ML-r²SCAN gives the scandium iridium copper silicide ScIrCuSi (F-43m, No. 216) an absorptive part of the interband relative permittivity at 0.75 eV of 13.9.